Provenance: each value below was estimated by a machine-learned model emulating the named method, and none was calculated or measured. Some random noise has been added.

As for Au(111) in contact with B-ended rhenium diboride-type ReB2(0001) across an interface containing chlorine at a dose of 1.2e15 cm^-2 (remark: not checked against measurements), the work of separation after relaxation with ML-predicted r2SCAN comes out at 0.8 J/m².
For the work of separation after relaxation of B-ended rhenium diboride-type ReB2(0001) covered first with chlorine at 0.22 monolayer coverage and then with Cu(111) (remark: not checked against measurements), ML-predicted r2SCAN yields 0.0 J/m².
Property: separation energy per unit area (after relaxation, impurity kept on the side that minimizes the energy); system: Ir(111) on rutile-type OsO2(110) with a sheet density of 1.0e15 sulfur atoms per cm² trapped beneath the film (remark: not checked against measurements); ML-predicted r2SCAN value: 1.0 J/m².
The value we adopt for the ML-predicted r2SCAN+rVV10 interfacial work of separation of Sn(100) on matlockite-type LaOBr(001) with boron at a dose of 1.1e15 cm^-2 trapped beneath the film (remark: this method failed a lab check: a work of adhesion's change between two substrates) is 0.5 J/m².
In the ML-predicted r2SCAN+rVV10 description of the interface between NiAl(110) and B-ended aluminium diboride-type YB2(0001) containing chromium at a dose of 7.4e14 cm^-2 (remark: this method has passed no lab check, and failed one on pairs that react), the relaxed work of separation (cost per unit area of detaching the film, with the impurity on the more favourable face) is 3.2 J/m².
